Crystal, Symmetry, Theory, ħω_p [eV]
Ge5Sn, C2/m, ML-r²SCAN, 2.5
Nb3AlIn2Rh6, Pc, ML-r²SCAN, 2.7
In3Ta2S4, R-3m, ML-r²SCAN, 4.0
Mg5In6Ga, Immm, ML-r²SCAN, 7.8
Y3Ag2Ga7, R-3m, ML-r²SCAN, 4.0
Sr2IrLa8, P4/mmm, ML-r²SCAN, 2.1
Co4GeP3, Cmcm, ML-r²SCAN, 3.5
V2FeZn6, Fmmm, ML-r²SCAN, 3.2
TaAl3Ni4Au2, P-1, ML-r²SCAN, 3.5
La3Bi3Co2, C2/m, ML-r²SCAN, 1.7
Sr3Mg7Cu4, P4/mbm, ML-r²SCAN, 4.0
Ba2CoSi2Ge6Pd3S2, P2/m, ML-r²SCAN, 2.8
La5Ni2Sn, I4/mcm, ML-r²SCAN, 2.2
YH2LaRu, P4/mmm, ML-r²SCAN, 4.0
Dy3Cu7Si4, C2/m, ML-r²SCAN, 3.2
Hf3TaAu2, Cmcm, ML-r²SCAN, 3.1